Calculated results with some random noise added

alpha-Al2O3, defect pair of an oxygen vacancy defect and an aluminum vacancy defect by approximate HSE (remark: v_Al can rearrange into a lower defect) → binding energy (positive if they attract) (between neutral defects) 7.15 eV
monoclinic Ga2O3, defect pair of a gallium vacancy defect and an indium-for-gallium substitution by approximate HSE (remark: In_Ga–v_Ga can rearrange into a lower defect; the host may rearrange around v_Ga(-2); v_Ga can rearrange into a lower defect) → binding energy (positive if they attract) (In_Ga(0) + v_Ga(-2) → In_Ga–v_Ga(-2)) 0 eV
HfO2 [Pca21, orthorhombic], defect pair of a zirconium-for-hafnium substitution and a lanthanum-for-hafnium substitution by approximate HSE (remark: the host may rearrange around La_Hf–Zr_Hf(+2); the host may rearrange around La_Hf(+2)) → binding energy (positive if they attract) (Fermi level at the host's own trapped hole's level) 0.08 eV
ZnO, argon interstitial migration, q=0 by approximate r²SCAN → migration barrier (within the (0 0 1) plane) 0.83 eV
GaSb, defect pair of a gallium vacancy defect and a zinc-for-gallium substitution by approximate HSE → transition level above valence band (-3/-4) 0.43 eV
BeO [P63mc], Ta migration by the interstitial mechanism, wurtzite, charge +2, unpaired electrons: 1 by approximate r²SCAN → migration barrier (within the (0 0 1) plane) 1.32 eV
4H-SiC, defect pair of a hydrogen interstitial and a scandium-for-silicon substitution by approximate HSE → binding energy (positive if they attract) (between neutral defects) 3.26 eV
MgO [Fm-3m], Ti on Mg's site next to interstitial H by approximate HSE → transition level below conduction band (+3/+2) 3.83 eV
ZnSe, defect pair of a zinc vacancy defect and an indium-for-zinc substitution by approximate HSE → binding energy (positive if they attract) (between neutral defects) 2.48 eV
wurtzite GaN [P63mc], Al on Ga's site next to Zn on Ga's site by approximate HSE → binding energy (positive if they attract) (between neutral defects) 0.08 eV
zircon-type HfSiO4, defect pair of a nitrogen-for-oxygen substitution and a lanthanum-for-hafnium substitution by approximate HSE (remark: the host may rearrange around La_Hf–N_O(+3)) → binding energy (positive if they attract) (La_Hf(-1) + N_O(+4) → La_Hf–N_O(+3)) 2.06 eV
AlN, defect pair of a magnesium-for-aluminum substitution and a calcium-for-aluminum substitution by approximate HSE → binding energy (positive if they attract) (Ca_Al(0) + Mg_Al(-1) → Ca_Al–Mg_Al(-1)) 0.52 eV
ZrHfO4 [Pc, monoclinic], defect pair of a scandium-for-hafnium substitution and a carbon-for-oxygen substitution, an ordered alloy by approximate HSE (remark: the host may rearrange around C_O–Sc_Hf(+5); C_O–Sc_Hf(+5) may not be converged; the host may rearrange around C_O(+6); C_O(+6) may not be converged; the host may rearrange around Sc_Hf(+1)) → binding energy (positive if they attract) (Fermi level at the host's own trapped hole's level) 0.64 eV
SnO2 [P42/mnm], Mn migration by the interstitial mechanism, rutile, charge +3, unpaired electrons: 4 by approximate r²SCAN → migration barrier (along [0 0 1]) 0.72 eV
bixbyite Y2O3, defect pair of an oxygen vacancy defect and an aluminum-for-yttrium substitution by approximate HSE → binding energy (positive if they attract) (Al_Y(-1) + v_O(0) → Al_Y–v_O(-1)) 0.71 eV
Si, defect pair of substitutional zinc and substitutional zinc by approximate HSE → transition level above valence band (-1/-2) 0.44 eV
α-quartz SiO2 [P3221, trigonal], defect pair of a phosphorus-for-silicon substitution and a magnesium-for-silicon substitution by approximate HSE (remark: the host may rearrange around Mg_Si–P_Si(+2); the host may rearrange around Mg_Si–P_Si(+1)) → transition level above valence band (+2/+1) 0.56 eV
2H-WS2 [P63/mmc, hexagonal], nitrogen-for-sulfur substitution by approximate HSE → transition level above valence band (0/-1) 0.32 eV
c-In2O3, defect pair of a zirconium-for-indium substitution and a tungsten-for-indium substitution by approximate HSE → binding energy (positive if they attract) (W_In(+3) + Zr_In(+1) + e⁻ → W_In–Zr_In(+3)) -0.74 eV
TiO2 [P42/mnm], He migration by the interstitial mechanism, rutile, charge 0 by approximate r²SCAN → migration barrier (along [0 0 1]) 0.21 eV
fluorite-type CaF2, migration of the Ni_Ca–Vac_Ca pair, q=-2, unpaired electrons: 2 by approximate r²SCAN → migration barrier (in all three dimensions) 1.17 eV
monoclinic ZrO2 [P21/c], Hf on Zr's site next to a vacancy of Zr by approximate HSE (remark: Hf_Zr–v_Zr can rearrange into a lower defect; v_Zr can rearrange into a lower defect) → binding energy (positive if they attract) (Hf_Zr(0) + v_Zr(-4) → Hf_Zr–v_Zr(-4)) 0.19 eV
beta-Si3N4 [P63/m], Ge on Si's site next to P on Si's site by approximate HSE (remark: Ge_Si–P_Si(-3) has rearranged away from the named sites; some electrons of Ge_Si–P_Si(-3) may be the host's own) → transition level above valence band (-1/-3) 4.87 eV